InGaSb (In fraction 0.1875)/In0.375Al0.625As0.1875Sb0.8125 interface, pseudomorphic on GaSb(001) by ML-HSE06 + SOC (remark: this method failed a lab check) → conduction-band edge of In0.375Al0.625As0.1875Sb0.8125 above that of In0.1875Ga0.8125Sb 0.44 eV
GaAs/In0.3125Ga0.6875As0.125P0.875 interface, pseudomorphic on AlAs0.5625Sb0.4375(001) by ML-HSE06 + SOC (remark: this method failed a lab check) → conduction-band edge of In0.3125Ga0.6875As0.125P0.875 above that of GaAs 0.27 eV
Al0.75Ga0.25As0.3125P0.6875/GaP interface, pseudomorphic on GaAs(001) by ML-HSE06 + SOC (remark: this method failed a lab check) → conduction-band edge of GaP above that of Al0.75Ga0.25As0.3125P0.6875 0.10 eV
GaAs/ZnSe0.6875Te0.3125 on Zn0.875Cd0.125Se(001) by ML-HSE06 + SOC (remark: this method failed a lab check) → conduction-band edge of ZnSe0.6875Te0.3125 above that of GaAs 0.30 eV